All values below are estimates from a machine-learned model of what the named method would give, not calculations or measurements. Some random noise has been added.

Evaluating the total cluster binding energy for a single TeInV defect in silicon (remark: all defects neutral) with ML-predicted HSE06 gives 5.06 eV.
The ML-predicted HSE06 pairwise binding energy for a defect pair in wurtzite BeO with the H interstitial next to the W_i defect (remark: all defects neutral) is 1.7 eV.
When a defect pair in SrTiO3 with Cl occupying one O site next to Ba at a site normally held by Sr is treated with ML-predicted HSE06, the neutral complex binding energy is 1.17 eV.
The ML-predicted HSE06 data give the pair stabilization energy (energy saved by combining two neutral defects into a neutral complex) for Ba on a host lattice site in the first coordination shell of an interstitial O atom in Si (Fd-3m) as 1.33 eV.
The ML-predicted HSE06 data give the association energy (energy released on pairing, with all species neutral) for a complex of Li at an interstitial site and substitutional S on the O site at nearest-neighbour separation in α-Al2O3 as -0.6 eV.
For reference, the ML-predicted r2SCAN interface segregation energy for an interstitial Co atom at the boundary between Si(111) and a film of Mo3P (remark: an idealized interface) is -1.65 eV.
The table lists the ML-predicted r2SCAN+rVV10 relaxed interfacial work of separation for VN(001) (rock salt structure) covered first with F impurities at 1.1e15 cm⁻² and then with Rh(111) (remark: this method has passed no lab check, and failed one on pairs that react) as 0.8 J/m2.
What does ML-predicted HSE06 give for the neutral complex binding energy of the nearest-neighbour pair of Sn substituting for Si and the Cd_Ge substitutional defect in SiGe, ordered as zinc blende (the real alloy is random)? about 0.3 eV.
With ML-predicted HSE06, the neutral-pair binding energy (positive when the pair is more stable than its separate neutral parts) for Bi occupying one C site next to Zn occupying one Si site in 4H-SiC is 4.0 eV.
As for the first-neighbour pair formed by a substitutional vanadium atom and Zr at an interstitial site in silicon (remark: all defects neutral), the binding energy with ML-predicted HSE06 comes out at 1.9 eV.
Going by ML-predicted r2SCAN, the relaxed separation work for the Co(0001)/corundum-type In2O3(11-20) boundary decorated with 1/4 ML of O (remark: not checked against measurements) should be about 1.2 J/m2.
We consider a single Ga atom replacing Si at the interface that Si(111) forms with MgGa2 (remark: an idealized interface), for which the ML-predicted r2SCAN interface segregation energy (referenced to the dopant inside the semiconductor, negative if the best interface site attracts it) is -1.17 eV.
